compound & symmetry & method & ε$_{2}$ at 1.5 eV excluding the intraband (Drude) term \\
\hline
Y$_{2}$TiGeRh & C2 & ML-r²SCAN & 22.6 \\
BaGaSi & P$\bar{6}$m2 & ML-r²SCAN & 8.2 \\
Sc$_{3}$Ir$_{2}$Ge$_{9}$ & Pbcn & ML-r²SCAN & 26.6 \\
Zr2TaS & P4/mmm & ML-r²SCAN & 28.0 \\
BaLaPt$_{2}$Mn$_{2}$ & P$\bar{3}$m1 & ML-r²SCAN & 19.3 \\
GaPdPtRh & P$\bar{6}$m2 & ML-r²SCAN & 29.4 \\
PdIr$_{4}$Zn$_{5}$ & P4/mmm & ML-r²SCAN & 10.6 \\
Ti$_{4}$ZrAl$_{11}$ & P4/mmm & ML-r²SCAN & 22.5 \\
Ti$_{2}$Mn$_{2}$Nb$_{7}$Pd$_{8}$ & R$\bar{3}$m & ML-r²SCAN & 37.8 \\
Zn7Ga5 & C2/m & ML-r²SCAN & 48.6 \\
Sr2FeGaIn & P4/mmm & ML-r²SCAN & 19.7 \\
La$_{3}$Au$_{2}$Ga & P4/mmm & ML-r²SCAN & 25.4 \\
RhZn$_{3}$Sb$_{2}$ & C2/m & ML-r²SCAN & 24.2 \\
Gd$_{3}$Nb$_{2}$Cr$_{7}$C$_{10}$ & P$\bar{3}$m1 & ML-r²SCAN & 24.5 \\
LaCoPdGa & F$\bar{4}$3m & ML-r²SCAN & 23.7 \\
Ag$_{2}$Mg$_{2}$Al & C2/c & ML-r²SCAN & 22.9 \\
Ti9FeNi3Bi6Te7 & Cmcm & ML-r²SCAN & 19.1 \\
Nd$_{4}$NTeSe$_{2}$ & Cmcm & ML-r2SCAN+rVV10 & 7.8 \\
KNbPdTe$_{3}$ & P2$_{1}$/m & ML-r²SCAN & 8.7 \\
Ba$_{2}$Y$_{2}$PIr$_{2}$Rh$_{2}$ & Pmc2$_{1}$ & ML-r²SCAN & 21.1 \\
ScGa2Sn & P4/mmm & ML-r²SCAN & 32.3 \\
La$_{8}$Zn$_{3}$Co$_{6}$Ru & P4/mmm & ML-r²SCAN & 29.2 \\
Li20Mg5Si3Ge2 & P6/mmm & ML-r²SCAN & 14.6 \\
YPdAuSi$_{2}$ & I$\bar{4}$m2 & ML-r²SCAN & 15.8 \\
RuRhAl$_{2}$ & P4/mmm & ML-r²SCAN & 7.9 \\
Hf$_{3}$Ti$_{2}$V$_{5}$B$_{6}$Se$_{4}$ & Amm2 & ML-r²SCAN & 23.7 \\
GdPaCo$_{8}$Ga$_{2}$ & P$\bar{4}$3m & ML-r²SCAN & 32.4 \\
La2FeTi & Cmcm & ML-r²SCAN & 31.6 \\
La$_{4}$PbBe$_{2}$S & Imma & ML-r2SCAN+rVV10 & 18.0 \\
LaNiCuIn2 & P4/nmm & ML-r²SCAN & 17.4 \\
Hf$_{3}$Pd$_{4}$As$_{4}$ & P4bm & ML-r²SCAN & 23.3 \\
Al$_{12}$Cr$_{2}$Ga$_{3}$CoO$_{3}$ & Cmcm & ML-r²SCAN & 24.8 \\